Surrogate-model predictions

cubic Fe(110) deposited on cubic V₃Si(100) by surrogate r²SCAN+rVV10 → work of separation 4.85 J/m²
Fd-3m LaPt2(111) on Pm-3m LiTl(110) by surrogate r²SCAN+rVV10 → work of separation 1.89 J/m²
hexagonal LaZn₅(101̄0) deposited on tetragonal Sr₂ZnN₂(110) by surrogate r²SCAN+rVV10 (remark: this method failed a lab check: work of separation) → work of separation 1.52 J/m²
rhombohedral Zr₃O(101̄1) deposited on cubic Cu(110) by surrogate r²SCAN+rVV10 → work of separation 3.39 J/m²
cubic V₃Ge(110) deposited on cubic LuIr₂(110) by surrogate r²SCAN+rVV10 → work of separation 5.74 J/m²
cubic Ag(100) deposited on tetragonal Sn(100) by surrogate r²SCAN+rVV10 → work of separation 1.6 J/m²
cubic LuRh₂(100) deposited on orthorhombic ZnGeN₂(010) by surrogate r²SCAN+rVV10 (remark: this method failed a lab check: work of separation) → work of separation 3.04 J/m²
cubic KHgF₃(110) deposited on orthorhombic CaSnO₃(100) by surrogate r²SCAN+rVV10 → work of separation 1.77 J/m²
cubic Fe₃Al(100) deposited on cubic ScAl₃(100) by surrogate r²SCAN+rVV10 → work of separation 4.27 J/m²
TiSi₂(010) [Cmcm] deposited on orthorhombic CsCuO(110) by surrogate r²SCAN+rVV10 (remark: this method failed a lab check: work of separation) → work of separation 0.52 J/m²
rhombohedral KDyS₂(0001) deposited on tetragonal PbBrF(001) by surrogate r²SCAN+rVV10 → work of separation 0.22 J/m²
orthorhombic ZrGe(001) deposited on tetragonal TeO₂(110) by surrogate r²SCAN+rVV10 (remark: this method failed a lab check: work of separation) → work of separation 1.9 J/m²
P63/mmc Mo2GaC(0001) on R-3m GeSb2Te4(0001) by surrogate r²SCAN+rVV10 (remark: this method failed a lab check: work of separation) → work of separation 2.19 J/m²
Pm-3m ThRh3(100) on Fm-3m Li2O(111) by surrogate r²SCAN+rVV10 (remark: this method failed a lab check: work of separation) → work of separation 1.1 J/m²
cubic YNi₂(111) deposited on cubic TiRe(111) by surrogate r²SCAN+rVV10 → work of separation 3.8 J/m²
tetragonal AgAlSe₂(101) deposited on tetragonal TlInSe₂(211) by surrogate r²SCAN+rVV10 → work of separation 0.58 J/m²